Rough figures, taken from calculations and perturbed at random.

For the unrelaxed work of adhesion for the Au(111)–1L-WSi₂N₄ interface, the approximate r2SCAN+rVV10 value is about 0.63 J/m².
For the Ru(101̄1)–1L-SnSe₂ interface (remark: the sheet didn't stay whole), we find the approximate r2SCAN+rVV10 unrelaxed work of adhesion to be about 5.44 J/m².
Checked the approximate r2SCAN meta-GGA unrelaxed W_sep for crystalline TaZrN₂ deposited on a-HfO₂, with 2 O/nm² at the interface (remark: a learned potential made the glass) and got 2.43 J/m².
Entry for crystalline Ta₃WC₄ deposited on a-ZrO₂, with 4.5 O/nm² at the interface (remark: a learned potential made the glass): approximate r2SCAN meta-GGA unrelaxed W_sep = about 4.18 J/m².
What does approximate r2SCAN meta-GGA give for the unrelaxed W_sep of crystalline Lu on amorphous ZrO2 with 2 O/nm² between them (remark: a learned potential made the glass)? 6.14 J/m².
At the approximate r2SCAN meta-GGA level, the unrelaxed W_sep for crystalline Ru3Pt on amorphous ZrO2 with 7 O/nm² between them (remark: a learned potential made the glass) is about 1.84 J/m².
Result for Ti₃Zr deposited on a-ZrO₂ (remark: a learned potential made the glass), approximate r2SCAN meta-GGA level, unrelaxed W_sep: about 4.68 J/m².
Within the approximate r2SCAN meta-GGA approximation, the unrelaxed W_sep for crystalline TiAlN₂ deposited on a-ZrO₂, with 7 O/nm² at the interface (remark: a learned potential made the glass) takes the value 5.1 J/m².
Here the unrelaxed work of adhesion for monolayer h-BN on Cr(100) is given by approximate r2SCAN+rVV10 as about 1.25 J/m².
Q: What is the approximate r2SCAN+rVV10 unrelaxed work of adhesion for the Al(110)–1L-PdSe₂ interface (remark: the sheet didn't stay whole)? A: about 2.50 J/m².
What does approximate r2SCAN meta-GGA give for the unrelaxed W_sep of crystalline Rh on amorphous HfO2 (remark: a learned potential made the glass)? 1.46 J/m².
Estimated unrelaxed W_sep for crystalline MoN deposited on a-HfSiO₄, with 7 O/nm² at the interface (remark: a learned potential made the glass) (approximate r2SCAN meta-GGA): 1.89 J/m².
